Estimates for ideal, clean interfaces

- rhombohedral alumina(0001) with a chromium(111) overlayer: ML-r2SCAN+rVV10 (remark: this method failed a lab check: work of separation) ideal work of separation 2.17 J/m^2
- RbTbS2(10-11) with a ThNi2(10-11) overlayer: ML-r2SCAN+rVV10 (remark: this method failed a lab check: work of separation) ideal work of separation 1.19 J/m^2
- P63/mmc NiSb(10-10) on P63/mmc Pt2B(10-10): ML-r2SCAN+rVV10 ideal work of separation 1.9 J/m^2
- rubidium selenide (110) with a scandium(III) telluride (001) overlayer: ML-r2SCAN+rVV10 ideal work of separation 0.61 J/m^2
- cobalt(0001) bonded to MnP-structured nickel monosilicide (111): ML-r2SCAN+rVV10 (remark: this method has passed no lab check, and failed one on pairs that react) ideal work of separation 3.86 J/m^2
- Ca3SiO(110) with a tin(101) overlayer: ML-r2SCAN+rVV10 (remark: this method failed a lab check: work of separation) ideal work of separation 1.35 J/m^2
- V2Se9(110) with an YPt3(100) overlayer: ML-r2SCAN+rVV10 (remark: this method failed a lab check: work of separation) ideal work of separation 2.03 J/m^2
- thallium(0001) bonded to TiO2-terminated cubic perovskite-structured barium titanate (001): ML-r2SCAN+rVV10 (remark: this method failed a lab check: a work of adhesion's change between two substrates) ideal work of separation 0.72 J/m^2
- ilmenite-type calcium stannate (01-12) with a ruthenium diantimonide (010) overlayer: ML-r2SCAN+rVV10 ideal work of separation 0.75 J/m^2
- Fm-3m Pd(111) on Fd-3m HfMo2(111): ML-r2SCAN+rVV10 ideal work of separation 5.33 J/m^2
- C2/c Cu6Sn5(001) on P63/mmc Li3P(0001): ML-r2SCAN+rVV10 (remark: this method failed a lab check: work of separation) ideal work of separation 1.22 J/m^2
- tin monosulfide (100) with a BiCuS2(001) overlayer: ML-r2SCAN+rVV10 ideal work of separation 0.37 J/m^2
- Ba2ZnAs2(010) with a hexagonal cadmium selenide (10-10) overlayer: ML-r2SCAN+rVV10 ideal work of separation 0.81 J/m^2
- I4/mcm Zr2Ni(110) on P63/mmc Os(0001): ML-r2SCAN+rVV10 ideal work of separation 5.03 J/m^2
- tetragonal molybdenum dioxide (101) with a dicobalt silicide (001) overlayer: ML-r2SCAN+rVV10 ideal work of separation 2.44 J/m^2
- indium antimonide (110) with a nickel(II) sulfide (02-21) overlayer: ML-r2SCAN+rVV10 (remark: this method failed a lab check: work of separation) ideal work of separation 0.75 J/m^2
- nickel(II) sulfide (11-20) with a niobium diboride (0001) overlayer: ML-r2SCAN+rVV10 ideal work of separation 3.85 J/m^2
- zirconium diboride (10-11) with a ditungsten carbide (010) overlayer: ML-r2SCAN+rVV10 ideal work of separation 4.42 J/m^2
- barium metaplumbate (121) with an α-W(110) overlayer: ML-r2SCAN+rVV10 (remark: this method failed a lab check: work of separation) ideal work of separation 4.12 J/m^2
- Im-3m Nb(111) on Pm-3m PrMg(111): ML-r2SCAN+rVV10 ideal work of separation 2.72 J/m^2
- niobium pentoxide (100) with a HfIr3(111) overlayer: ML-r2SCAN+rVV10 (remark: this method failed a lab check: work of separation) ideal work of separation 2.13 J/m^2
- calcium hydride bromide (001) with an AlInP2(100) [zincblende (110)] overlayer: ML-r2SCAN+rVV10 ideal work of separation 0.25 J/m^2
- barium orthoplumbate (001) with a Sr3BiN(110) overlayer: ML-r2SCAN+rVV10 ideal work of separation 1.09 J/m^2
- magnesium diboride (10-11) with a ZrRu(110) overlayer: ML-r2SCAN+rVV10 ideal work of separation 3.28 J/m^2
- V2B3(010) with a Hf3AlN(001) overlayer: ML-r2SCAN+rVV10 ideal work of separation 4.7 J/m^2
- iridium(111) bonded to Sr-terminated orthorhombic perovskite-structured strontium hafnate (101): ML-r2SCAN+rVV10 (remark: this method failed a lab check: a work of adhesion's change between two substrates) ideal work of separation 1.09 J/m^2
- Ga(010) on Ta2Si(101) (CuAl2 structure): ML-r2SCAN+rVV10 (remark: this method has passed no lab check, and failed one on pairs that react) ideal work of separation 3.06 J/m^2
- zinc selenide (100) with a PtCoO2(0001) overlayer: ML-r2SCAN+rVV10 (remark: this method failed a lab check: work of separation) ideal work of separation 2.91 J/m^2
- TmTl(111) with a beryllium(10-11) overlayer: ML-r2SCAN+rVV10 ideal work of separation 2.2 J/m^2
- yttrium tetraboride (001) with a pentamolybdenum trisilicide (100) overlayer: ML-r2SCAN+rVV10 ideal work of separation 3.98 J/m^2
- lutetium(10-11) with a Hf3Ge2(111) overlayer: ML-r2SCAN+rVV10 ideal work of separation 3.21 J/m^2
- aluminum(001) bonded to FeSi-structured rhodium silicide (110): ML-r2SCAN+rVV10 (remark: this method has passed no lab check, and failed one on pairs that react) ideal work of separation 2.27 J/m^2